Estimates, from a fitted model

# ML-estimated bandgap [eV]; ML-estimated T_m [K]; ML-estimated thermal conductivity [W m⁻¹ K⁻¹]; ML-estimated formation energy [eV per atom]; ML-estimated volume per atom [Å³]
RbTbSe0.4S1.6: 3.40, 1800, 2.01, -2.10, 28.1
K2Sb4Se11: 1.42, 720, 0.84, -0.42, 29.4
Bi0.95Y0.05FeF3 (R3c): 2.23, 970, 1.30, -2.13, 15.16
tetragonal LaVS4 (I41/amd, #141): 1.60, 1400, 1.73, -1.49, 23.4
NiS0.5Se0.5O4: 4.07, 1100, 4.32, -1.26, 11.33
InGaCuO4: 2.29, 1700, 6.4, -1.72, 11.40
RbGdTa0.5P3.5O12: 5.16, 1400, 2.24, -2.85, 14.47
CaMn2Cr2O8: 1.45, 1600, 2.76, -2.33, 11.76